| Crystal | Symmetry | Functional | Predicted offset of the absorption onset above the band gap [eV] |
|---|---|---|---|
| C12H20N12Li2NiO18 | P-1 | ML-r²SCAN+rVV10 shifted to the HSE06 gap | 0.759 |